Within ML-r2SCAN, Ca₂Li₃O₆Sb [C2/m] is found to have a formation energy of -2.4 eV per atom.